Estimates, from a fitted model

# ML-estimated Debye temperature [K]; ML-estimated mean atomic volume [Å³]; ML-estimated bulk modulus [GPa]
La0.7Ce0.3Cu0.97Sb2, 225 24.5 69
Zn2Al3La3B2, 354 20.8 74
AsMnO, 311 15.35 65
RhBa2O4, 349 15.66 116
BeAs2Si, 457 18.75 87
Y3Fe4Sn13, 266 21.5 82
HfCdN2Sb2, 229 19.15 74
V0.98Ti0.02, 391 13.88 159
Ag0.03SbCu2.97Se4, 237 22.6 62
Fe3As2H2O9, 399 11.44 72
Al9Ga8Y26, 287 26.1 61
MgNb2Al20, 460 16.98 94
Ir0.5684Br0.0116Rh0.36Se2, 235 19.00 110
GdSb2I9, 113 42.6 12.7
Ba9SiMo3N10, 243 21.3 57
GaAlFeCu (F-43m, #216), 406 12.91 136
CsN2O2F3, 158 17.17 11.4
Pt15Ag2Gd2La3, 233 18.36 166
CGe, 741 11.92 198
Mo2Ga4Zr3, 369 17.42 141
K0.97Rb0.03, 86.9 75.6 3.29
PrBi12Ru4, 167 26.1 78
Te6Mo6Pd, 174 24.1 39.7
SrGa0.15Al0.85Ge, 271 25.2 50.0